Machine-learning estimates, not calculations

* trigonal Ti3O(10-10) covered by hexagonal Ti2InN(0001): ML-r2SCAN+rVV10 work of separation 3.66 J/m²
* R-3m Pt2Te3(0001) on P63mc CdS(10-10): ML-r2SCAN+rVV10 (remark: this method failed a lab check: work of separation) work of separation 0.43 J/m²
* hexagonal Co(10-10) covered by hexagonal YGa2(11-20): ML-r2SCAN+rVV10 work of separation 3.21 J/m²
* rhombohedral NiS(11-20) covered by hexagonal TaB2(10-11): ML-r2SCAN+rVV10 work of separation 1.98 J/m²
* AgMg(110) on Na2O(110) (antifluorite structure): ML-r2SCAN+rVV10 (remark: this method failed a lab check: a work of adhesion's change between two substrates) work of separation 1.14 J/m²
* tetragonal ZrS(001) covered by cubic YH2(110): ML-r2SCAN+rVV10 work of separation 1.35 J/m²
* orthorhombic AlInN2(110) [wurtzite (10-10)] covered by cubic NaCl(100): ML-r2SCAN+rVV10 work of separation 0.63 J/m²
* orthorhombic BaZnF4(010) covered by hexagonal LaGa2(10-11): ML-r2SCAN+rVV10 (remark: this method failed a lab check: work of separation) work of separation 0.68 J/m²
* tetragonal Hf3Si2(110) covered by CdI2-type PdTe2(0001): ML-r2SCAN+rVV10 work of separation 2.9 J/m²
* α-W(110) covered by MAX-phase V2GaC(0001): ML-r2SCAN+rVV10 work of separation 6.06 J/m²
* Pm-3m ThRh3(100) on Fddd TiGe2(001): ML-r2SCAN+rVV10 work of separation 4.51 J/m²
* rhombohedral RhF3(01-12) covered by tetragonal RbAlF4(001): ML-r2SCAN+rVV10 work of separation 0.25 J/m²
* cubic TmAu(111) covered by D88 Ti5Si3(0001): ML-r2SCAN+rVV10 work of separation 2.8 J/m²
* trigonal GeO2(10-10) covered by cubic LaB6(111): ML-r2SCAN+rVV10 (remark: this method failed a lab check: work of separation) work of separation 2.57 J/m²
* Pn-3m SiC2N4(100) on P4/nmm BaHBr(001): ML-r2SCAN+rVV10 work of separation 0.49 J/m²
* trigonal CaMg2As2(0001) covered by cubic LuS(100): ML-r2SCAN+rVV10 (remark: this method failed a lab check: work of separation) work of separation 0.91 J/m²